Values estimated by a neural network for known or invented materials (not calculations)

When amorphous Si0.45H0.4N0.15 (density 1.783 g/cm³) is calculated with ML-r2SCAN+rVV10 (remark: a learned potential made the glass), the formation energy is -0.17 eV/atom.
We ran ML-r2SCAN+rVV10 on amorphous Si49Al39Y12 oxynitride with 22% N (remark: a learned potential made the glass) and found that its formation energy is -2.70 eV/atom.
We ran ML-r2SCAN+rVV10 on amorphous Ta69Si16Co15 oxide (remark: a learned potential made the glass) and found that its formation energy is -2.92 eV/atom.
We ran ML-r2SCAN+rVV10 on amorphous Ga0.46Zn0.43Sn0.11O1.34 (remark: a learned potential made the glass) and found that its formation energy is -1.81 eV/atom.
When amorphous Zr34Ni37P29 is calculated with ML-r2SCAN (remark: a learned potential made the glass), the formation energy is -0.90 eV/atom.
When amorphous Sb10Se34Te56 is calculated with ML-r2SCAN+rVV10 (remark: a learned potential made the glass), the formation energy is 0.06 eV/atom.
When amorphous Sn0.43Al0.3Si0.15Zn0.12O1.73 is calculated with ML-r2SCAN+rVV10 (remark: a learned potential made the glass), the formation energy is -2.31 eV/atom.
When amorphous Lu46La43Ni11 oxide is calculated with ML-r2SCAN+rVV10 (remark: a learned potential made the glass), the formation energy is -3.54 eV/atom.
We ran ML-r2SCAN on amorphous B17Co11Fe55Mo17 (remark: a learned potential made the glass) and found that its formation energy is 0.11 eV/atom.
We ran ML-r2SCAN+rVV10 on amorphous Hf0.46Nb0.29La0.25O2.02 (remark: a learned potential made the glass) and found that its formation energy is -3.50 eV/atom.
When amorphous C87Si10N3 at 2.129 g/cm³ is calculated with ML-r2SCAN+rVV10 (remark: a learned potential made the glass), the formation energy is 0.53 eV/atom.
We ran ML-r2SCAN+rVV10 on amorphous Ge39La7S54 (remark: a learned potential made the glass) and found that its formation energy is -0.41 eV/atom.
We ran ML-r2SCAN+rVV10 on amorphous Si0.46N0.54 (density 2.445 g/cm³) (remark: a learned potential made the glass) and found that its formation energy is -0.89 eV/atom.
When amorphous B0.5C0.5 (density 1.997 g/cm³) is calculated with ML-r2SCAN+rVV10 (remark: a learned potential made the glass), the formation energy is 0.40 eV/atom.
When amorphous Zr0.58Al0.23Si0.19O1.885 is calculated with ML-r2SCAN+rVV10 (remark: a learned potential made the glass), the formation energy is -3.42 eV/atom.
When amorphous Fe oxynitride with 43% N is calculated with ML-r2SCAN+rVV10 (remark: a learned potential made the glass), the formation energy is -0.93 eV/atom.